Estimated by a model fitted to DFT

formula  symmetry  system  functional  remark  result
polar orthorhombic HfO2  -  +2 state of diffusing Cr interstitials  ML-estimated r2SCAN  -  hopping barrier for long-range diffusion 2.37 eV
α-Al2O3  R-3c  Mg occupying one Al site paired with a single Na interstitial at nearest-neighbour distance  ML-predicted HSE06  -  neutral-state association energy 7.92 eV
4H-SiC  -  chromium interstitial beside a silicon vacancy  ML-HSE06  -  binding energy evaluated at mid-gap 4.2 eV
Si  -  substitutional Zn adjacent to interstitial vanadium  ML-predicted HSE06  shallow levels aren't counted  (+/0) donor level above the valence band 0.44 eV